Every entry in this file is a machine-learned estimate of what the listed functional would return, not a calculated or measured result. Some random noise has been added.

The ML-estimated HSE06 hybrid DFT binding energy (positive if they attract) (between neutral defects) for the tantalum–beryllium complex ($\mathrm{Ta_{Si}}$–$\mathrm{Be_{Si}}$) in Si (silicon) is 1.83 eV.
ML-estimated HSE06 hybrid DFT binding energy (positive means attraction) for neutral pair from neutral constituents for the (Agᵢ–Pt(Ge)) defect complex in germanium: 1.3 eV.
If you need the binding energy (positive if they attract) (between neutral defects) for the complex formed by C on the O site and C on the O site in theta-aluminum oxide, ML-estimated HSE06 hybrid DFT gives 1.6 eV.
With the ML-estimated HSE06 hybrid DFT functional, the association energy (isolated defects minus complex) for neutral pair from neutral constituents for an yttrium-on-silicon substitution paired with a scandium interstitial defect in alpha-quartz SiO$_2$ (P3$_2$21) works out to 8.0 eV.
Entry for a complex of an In-site vacancy and Ca replacing In in CuAu-I ordered InGaAs2 (P-4m2, No. 115, ordered alloy structure): ML-estimated HSE06 hybrid DFT binding energy (positive if they attract) (between neutral defects) = 1.22 eV.
The short answer is that the ML-estimated r2SCAN meta-GGA dopant segregation energy for an interface between Sc and Si(001) containing B on the Si sublattice (remark: an idealized interface) is about -0.9 eV.
In the case of an yttrium atom occupying a silicon lattice site neighboring a gold atom occupying a silicon lattice site (YSi–AuSi) in zinc-blende Si₀.₅Ge₀.₅ (F-43m, ordered alloy), the Eb (neutral defects, isolated defects minus complex) from ML-estimated HSE06 hybrid DFT is 0.9 eV.
The ML-estimated r²SCAN+rVV10 result for the relaxed separation work (lower of the values for leaving the impurity on the film or on the substrate) of Tl(0001) on Si2N2O(110) with 9.9e14 N atoms per square centimetre between them (remark: this method failed its lab check) is 0.7 J/m^2.
For TaN-terminated Ta2N(-12-11) covered first with Mn at an areal density of 3.9 nm^-2 and then with Cu(001) (remark: this method has passed no lab check, and failed one on pairs that react), the ML-estimated r²SCAN+rVV10 relaxed interfacial work of separation is 3.40 J/m^2.
In the ML-estimated HSE06 hybrid DFT description of interstitial Na added to the Al2V cluster in diamond cubic Si (Fd$\bar{3}$m, #227), the trapping energy (energy released when the neutral cluster binds one more neutral interstitial) is about 2.0 eV.
Based on ML-estimated HSE06 hybrid DFT, the association energy for neutral pair from neutral constituents (positive = bound) for a F interstitial defect complexed with Ba at the B position (F_i–Ba_B) in cubic BAs (F-43m, #216) is estimated at about 1.4 eV.
ML-estimated HSE06 hybrid DFT predicts the binding energy (positive if they attract) (between neutral defects) for Re on Si's site next to interstitial Ag in diamond cubic Si (Fd-3m) to be about 2.85 eV.
For a system consisting of a single Cr interstitial attached to the N3V cluster in diamond cubic Si (Fd-3m), the ML-estimated HSE06 hybrid DFT incremental binding energy (separate cluster and interstitial minus the combined complex, all neutral) is 0.7 eV.
